Machine-learning estimates, not calculations

Q: What does ML-predicted hybrid DFT (HSE06) give for Te migration by the vacancy mechanism in HfO2 (space group P21/c) (monoclinic, on O's site, paired with a vacancy of O, charge 0)?
A: The migration barrier is 3.39 eV.